Machine-learning estimates, not calculations

a film of tetragonal LuVO4(100) on trigonal PtS2(0001) was studied in ML-predicted r2SCAN+rVV10, where its work of separation equals 0.38 J/m².
Within ML-predicted r2SCAN+rVV10, P63/mmc Pm(0001) on I4/mmm OsAl2(001) (remark: this method failed a lab check: work of separation) is found to have a work of separation of 2.98 J/m².